Cu2FeSnS4 in I-42m, at 300 K; ML-r2SCAN+rVV10; coherence contribution to lattice thermal conductivity in percent 1.5
monoclinic Al3O7P in C2, no. 5; ML-r²SCAN; single-crystal elastic constant C13 65 GPa
La8Eu12Co3Cu in Pm; ML-r²SCAN; daylight transmittance of a 10 nm film 27.9 %
orthorhombic CCa2N23Nb9Ti4 in Pnma, no. 62; ML-r²SCAN; volumetric mass density 5.11 g/cm3
triclinic CoGa2O6Pt in P-1, no. 2; ML-r2SCAN+U and HSE06; linear birefringence 0.175
hexagonal Ba4Ca7Po12Sr in P6_3/m, no. 176; ML-r2SCAN+rVV10; effective mass of holes in the c direction 0.35 m0
cubic AgAlLaSc in F-43m, no. 216; ML-r²SCAN; real part of the dielectric function at 633 nm -0.6
triclinic AsK3O8Rb3Sb in P1, no. 1; ML-r2SCANh, of the electrons alone, at long wavelengths; linear birefringence 0.022
Ca2As2O7 in C2/m; ML-r²SCAN; r²SCAN bandgap excluding SOC 4.54 eV
trigonal Ag2NaTe2Tl in P-3m1, no. 164; ML-r2SCAN shifted to the HSE06 gap with spin–orbit coupling; birefringence Δn at 589 nm 0.38
rhombohedral B2Pt7Sn3 in R-3m, no. 166; ML-r²SCAN; ε″ (interband, 5 eV) 9.0
V(110) on top of NiSi(111) (MnP type); ML-r2SCAN+rVV10 (remark: this method failed a lab check); Wad (capped at 2γ_metal) 4.65 J/m^2